Surrogate-model predictions

Within surrogate r²SCAN, interstitial palladium diffusion in zinc-blende AlAs (neutral) is found to have a migration barrier of 0.44 eV.